ML estimates for possibly hypothetical materials.

[ML-r2SCAN+rVV10 with HSE06 band edges] CoSi2(110)–1L-PdSe2 interface (remark: this method failed a lab check): electron barrier height = 1.1 eV
[ML-r²SCAN] a-HfO2 with a crystalline Mo3YN4 metal gate (remark: a learned potential made the glass; this method failed a lab check): metal gate effective work function = 3.7 eV
[ML-r2SCAN+rVV10] tetragonal intermetallic CdSn2 (space group P4_12_12, No. 92): incompressibility = 46 GPa
[ML-r2SCAN+rVV10 with HSE06 band edges] hexagonal NiAs(10-11)/cubic AlAs(110), lattice match 3 (remark: this method failed a lab check): electron barrier height = 1.0 eV
[ML-r²SCAN] tetragonal intermetallic La2MgIr2 (space group P4/mbm, No. 127), neutral La vacancy (VLa), lanthanum-rich environment: E_form = 3.4 eV
[ML-r²SCAN] tetragonal intermetallic MoCu6Ag (space group P4/mmm, No. 123): incompressibility = 159 GPa
[ML-r²SCAN] Fe2Zr2O7 (space group C2/m): optical dielectric constant calculated with r2SCAN = 4.6
[ML-r²SCAN] monoclinic strontium yttrium telluride (SrY2Te4) (space group P2/m, No. 10): direction-averaged phonon thermal conductivity of the isotopically pure crystal at 300 K from the Boltzmann transport equation with r2SCAN = 3 W m⁻¹ K⁻¹
[ML-r2SCAN with hybrid band edges] 1L-WS2 with an a-Zr0.9Mg0.1O1.9 overlayer (remark: a learned potential made the glass; this method failed a lab check): electron barrier from the semiconductor into the insulator = 1.6 eV
[ML-r2SCAN+rVV10] CaF2-type NiSi2(110) on top of cubic TaIr3(111) (remark: this method failed a lab check): work of interfacial separation = 4.6 J m-2
[ML-r²SCAN] tetragonal lithium calcium gallium oxide (LiCa6GaO8) (space group P4/mmm, No. 123), (112) surface: surface energy = 1.1 J m-2
[ML-r²SCAN] hexagonal barium magnesium zinc oxide (Ba2Mg3ZnO6) (space group P6_3mc, No. 186), temperature: 300: direction-averaged phonon thermal conductivity of the isotopically pure crystal at 300 K from the Boltzmann transport equation with r2SCAN = 3.0 W m⁻¹ K⁻¹
[ML-HSE06] trigonal Sc2MnSbPtO9 (11-20) (space group P-31c, No. 163), from the bulk band edges: ionization potential (IP) = 7.0 eV
[ML-r2SCAN+rVV10] orthorhombic manganese iron sulfide (Mn2FeS3) (space group Pnma, No. 62): G-modulus = 21 GPa
[ML-r²SCAN] hexagonal intermetallic Y2FeIr3 (space group P6_3/mmc, No. 194): incompressibility = 177 GPa
[ML-HSE06] tetragonal Cs4SBr2 (space group I4_1/amd, No. 141): predicted band gap = 2.7 eV